Compound	Symmetry	Functional	Result
In$_2$MgWO$_2$(PO$_4$)$_2$	P4$_1$2$_1$2	ML-r2SCAN	hole effective mass 5.2 m₀
Cu$_4$CdZnSn$_2$S$_8$	P$\bar{4}$2m	ML-HSE06 with spin-orbit coupling where it matters, averaged at 300 K, over all directions	direction-averaged hole mass from HSE06 0.85 m₀
magnesium germanium nitride	Pna2$_1$	ML-r2SCAN	hole effective mass 1.50 m₀
CaYScO$_4$	Pnma	an ML model of a calculation of effective masses (r²SCAN on HSE06's structure, without spin-orbit coupling)	average hole effective mass 2.25 m₀
Rb$_5$Ti$_5$Cl$_9$F$_6$	C2	ML-r²SCAN+U+rVV10	hole effective mass 11.4 m₀
Y$_2$Sn$_7$Se$_{24}$S$_{28}$	P$\bar{1}$	ML-HSE06 + spin-orbit coupling	hole effective mass 3.4 m₀
Y$_2$Nb$_2$SnPbO$_{12}$	P$\bar{1}$	ML-r2SCAN	hole effective mass 5.4 m₀
orthorhombic K2Na4DyCu4Cl13	I222	ML-r²SCAN+rVV10	hole effective mass 5.1 m₀
AlHTe	C2	ML-r2SCAN	hole effective mass 0.89 m₀
Na3SrEu2BiAs2	Amm2	ML-r²SCAN+rVV10	hole effective mass 5.4 m₀
BaCaMo$_2$O$_8$	I$\bar{4}$m2	ML-r2SCAN	hole effective mass 4.5 m₀
Cs$_2$NiBi$_2$	Cmcm	ML-r²SCAN+rVV10	hole effective mass 2.98 m₀